La4AsTe3 (Cmmm, no. 65) by ML-DFT (r2SCAN) → phonon-limited resistivity at 300 K 35.7 μΩ cm
Sc4Ti9V6Ge3C15 (Cm, no. 8) by ML-PBEsol + SOC → phonon-limited resistivity at 300 K 57 μΩ cm
La3Ga2Pt2W (Pmma, no. 51) by ML-DFT-PBEsol → phonon-limited resistivity at 300 K 105 μΩ cm
LaPtSi3 (I4mm, no. 107) by ML-DFT (r2SCAN) → phonon-limited resistivity at 300 K 21.8 μΩ cm
Be4NiAgPdPt (P4/mmm) by ML-PBEsol + SOC → phonon-limited resistivity at 300 K 8.4 μΩ cm
VAl3 (I4/mmm) by ML-DFT (r2SCAN) → phonon-limited resistivity at 300 K 25.5 μΩ cm
BiAu2Si2 (I4/mmm, no. 139) by ML-DFT (r2SCAN) → phonon-limited resistivity at 300 K 21.0 μΩ cm
VRh3BeB7 (P63mc, no. 186) by ML-DFT (r2SCAN) → phonon-limited resistivity at 300 K 17.7 μΩ cm
LuGa2 (P63/mmc, no. 194) by ML-DFT (r2SCAN) → phonon-limited resistivity at 300 K 26.3 μΩ cm
Li2Ca (Fd-3m, no. 227) by ML-PBEsol + SOC → phonon-limited resistivity at 300 K 12.3 μΩ cm
TaVMo3 (Cmcm, no. 63) by ML-DFT (r2SCAN) → phonon-limited resistivity at 300 K 6.8 μΩ cm
Fe3GaN3 (Pmma, no. 51) by ML-DFT (r2SCAN) → phonon-limited resistivity at 300 K 65 μΩ cm
AuCr7N16 (Amm2, no. 38) by ML-DFT (r2SCAN) → phonon-limited resistivity at 300 K 74 μΩ cm
Bi2AlAg (Fm-3m, no. 225) by ML-DFT (r2SCAN) → phonon-limited resistivity at 300 K 25.8 μΩ cm
Y2PaC2 (P-3m1, no. 164) by ML-DFT (r2SCAN) → phonon-limited resistivity at 300 K 40.9 μΩ cm
Zr3Nb5GaN6 (Imm2, no. 44) by ML-DFT (r2SCAN) → phonon-limited resistivity at 300 K 50 μΩ cm